Estimates for ideal, clean interfaces

Task: estimate the ML-predicted r²SCAN+rVV10 result for a CuAl2 (110) (I4/mcm)/NbB (001) (Cmcm) stack.
Answer: work of separation per unit area 4.08 J m⁻²

Q: What does ML-predicted r²SCAN+rVV10 give for a SrMg (110) (Pm-3m)/Tc (0001) (P6_3/mmc) stack?
A: The work of separation per unit area is 2.4 J m⁻².

Q: What does ML-predicted r²SCAN+rVV10 give for Fe (110) on TaN-terminated Ta2N (10−11) (remark: this method has passed no lab check, and failed one on pairs that react)?
A: The interface separation energy is 3.34 J m⁻².

Q: What does ML-predicted r²SCAN+rVV10 give for a La2Hf2O7 (110) (Fd-3m)/CuI (110) (F-43m) stack?
A: The work of separation per unit area is 0.36 J m⁻².

Q: What does ML-predicted r²SCAN+rVV10 give for a Mg (10-11) (P6_3/mmc)/LaScO3 (100) (Pnma) stack (remark: this method failed a lab check: work of separation)?
A: The work of separation per unit area is 1.03 J m⁻².

Task: estimate the ML-predicted r²SCAN+rVV10 result for an YPd3 (100) (Pm-3m)/LiAlSi (110) (F-43m) stack (remark: this method failed a lab check: work of separation).
Answer: work of separation per unit area 3.29 J m⁻²

Task: estimate the ML-predicted r²SCAN+rVV10 result for Fm-3m Pb(100) on C2/m CoGe(100).
Answer: work of separation per unit area 1.56 J m⁻²

Q: What does ML-predicted r²SCAN+rVV10 give for Fm-3m Ir(100) on Im-3m W(111)?
A: The work of separation per unit area is 6.06 J m⁻².

Q: What does ML-predicted r²SCAN+rVV10 give for a BiGaO3 (010) (Pcca)/Nb2O5 (100) (C2/c) stack?
A: The work of separation per unit area is 0.42 J m⁻².

Task: estimate the ML-predicted r²SCAN+rVV10 result for Cmcm CaTi2O4(010) on I41/amd TbVO4(110) (remark: this method failed a lab check: work of separation).
Answer: work of separation per unit area 1.8 J m⁻²

Q: What does ML-predicted r²SCAN+rVV10 give for a Gd3GaO6 (110) (Cmc2_1)/Si (100) (Fd-3m) stack?
A: The work of separation per unit area is 1.3 J m⁻².

Task: estimate the ML-predicted r²SCAN+rVV10 result for V (110) on TiO2-terminated SrTiO3 (001) (remark: this method failed a lab check: a work of adhesion's change between two substrates).
Answer: interface separation energy 2.97 J m⁻²

Q: What does ML-predicted r²SCAN+rVV10 give for a ZrB2 (0001) (P6/mmm)/Ir (100) (Fm-3m) stack?
A: The work of separation per unit area is 6.91 J m⁻².

Task: estimate the ML-predicted r²SCAN+rVV10 result for a Pd (100) (Fm-3m)/Bi2Al4O9 (001) (Pbam) stack (remark: this method failed a lab check: work of separation).
Answer: work of separation per unit area 0.95 J m⁻²

Q: What does ML-predicted r²SCAN+rVV10 give for a Mg2Sn (110) (Fm-3m)/BiSe2 (100) (C2/m) stack?
A: The work of separation per unit area is 1.07 J m⁻².

Q: What does ML-predicted r²SCAN+rVV10 give for a CuInTe2 (103) (I-42d)/FeAs2 (010) (Pnnm) stack?
A: The work of separation per unit area is 0.84 J m⁻².